Within ML-r2SCAN with HSE06's shift, amorphous Ti60Mg34Zr6 oxide (remark: a learned potential made the glass; this method failed a lab check) is found to have a predicted Tauc gap energy E$_{T}$ of 4.24 eV.
Within ML-HSE06 hybrid DFT, Tl2PuBr6 in P-31m is found to have a predicted E$_{g}$ of 1.48 eV.
SrAg2TiS4 in I222 was studied in ML-r2SCAN meta-GGA, where its static ε$_{r}$ equals 17.6.
Within ML-r2SCAN meta-GGA, CsF4N5 in P21/c is found to have a hole eff. mass of 19.2 m_e.
Pb replacing Tl in K$_{2}$TlSbTe$_{3}$ in P2$_{1}$3 was studied in ML-r2SCAN+rVV10 with HSE06 band edges (remark: further charges may be stable), where its E(0/−) - E$_{VBM}$ equals 1.23 eV.
the interface between Ir and AlN(0001) was studied in ML-r2SCAN with HSE06 band edges (remark: this method failed a lab check), where its E$_{c}$ − E$_{F}$ at the interface equals 3.54 eV.
Within ML-r2SCAN meta-GGA, Te-doped Cu at 650 K is found to have a ΔG$_{seg}$ (bulk → GB) of -0.94 eV.
Within ML-r2SCAN+rVV10 with HSE06 band edges, Pm-3m LaAlO3(100) on Pnma BaBr2(001) is found to have a valence band offset (LaAlO$_{3}$ relative to BaBr$_{2}$) of -0.09 eV.
Within ML-RPBE, the (001) surface of Li$_{4}$Ba$_{3}$Bi$_{4}$ in Immm is found to have an E$_{ad}$ of O using RPBE of -0.47 eV.
Within ML-r2SCAN with HSE06 band edges, O replacing P in HgP$_{2}$ in P4$_{3}$2$_{1}$2 (remark: further charges may be stable) is found to have an E(+/0) - E$_{VBM}$ of 0.88 eV.
Within ML-r2SCAN with hybrid band edges, an a-Sc$_{0.7}$In$_{0.3}$O$_{1.5}$/InGaAs$_{2}$ gate stack (remark: a learned potential made the glass; this method failed a lab check) is found to have a conduction-edge offset (Sc$_{0.7}$In$_{0.3}$O$_{1.5}$ relative to InGaAs$_{2}$) of 1.69 eV.
ScRuIn in P-62m was studied in ML-r2SCAN meta-GGA, where its plasma frequency equals 2.85 eV.
the interface between LaCu$_{2}$ and 4H-SiC(0001) was studied in ML-r2SCAN with HSE06 band edges (remark: this method failed a lab check), where its E$_{c}$ − E$_{F}$ at the interface equals 1.24 eV.
K$_{2}$At in P6$_{3}$/mmc was studied in ML-r2SCAN meta-GGA, where its predicted E$_{g}$ equals 0.00 eV.
Within ML-r2SCAN meta-GGA, Y$_{5}$TlHg$_{4}$B$_{2}$W$_{6}$ in P-4m2 is found to have an electron-phonon resistivity at 300 K of 51 μΩ-cm.
CaLa$_{5}$FeGe$_{3}$Ir$_{3}$ in Imm2 was studied in ML-r2SCAN meta-GGA, where its plasma frequency equals 1.67 eV.
P21/c Ag2SiS3(10-1) on F-43m AlP(111)A was studied in ML-r2SCAN+rVV10 with HSE06 band edges, where its valence band offset (Ag$_{2}$SiS$_{3}$ relative to AlP) equals -0.30 eV.
Al replacing Mg in Mg$_{3}$MoN$_{4}$ in Pmn2$_{1}$ was studied in ML-HSE06 hybrid DFT (remark: further charges may be stable), where its E(+/0) - E$_{VBM}$ equals 3.47 eV.
Rb$_{2}$Ni$_{2}$O$_{5}$ in P4$_{2}$/mmc was studied in ML-r2SCAN+U, where its B$_{0}$ equals 37.2 GPa.
Within ML-r2SCAN meta-GGA, the (201) surface of RbSiO(VO$_{4}$) in Pna2$_{1}$ is found to have a surface energy γ of 0.62 J/m².
YbNb(AsO$_{4}$)$_{2}$ in C2/m was studied in ML-r2SCAN meta-GGA, where its plasma frequency equals 0.60 eV.
The (10-14) surface of Cu3Sn3Se4S2 in R3m was studied in ML-r2SCAN meta-GGA, where its work function Φ equals 5.06 eV.
Within ML-r2SCAN+rVV10, the (213) surface of Ag$_{2}$LiSbTe$_{4}$ in I-42m is found to have a surface energy γ of 0.35 J/m².
AlCoO$_{3}$ in Pnma was studied in ML-r2SCAN meta-GGA, where its shear modulus equals 163 GPa.